Machine-learning estimates, not calculations

formula  method  work of separation W_sep [J m⁻²]
Na(110)/NbSe2(0001) stack  ML-estimated r2SCAN+rVV10  1.5